ML estimates for possibly hypothetical materials (not calculations):

Calculations on La$_{4}$SnTe$_{3}$ [I4/mmm, No. 139] with ML-r2SCAN+rVV10 yield an ε$_{2}$^inter(0.75 eV) of 3.98. Calculations on La$_{3}$Al$_{12}$InGa$_{4}$Cu$_{2}$Si$_{2}$ [P4/mmm, No. 123] with ML-r²SCAN yield an ε$_{2}$^inter(0.75 eV) of 52.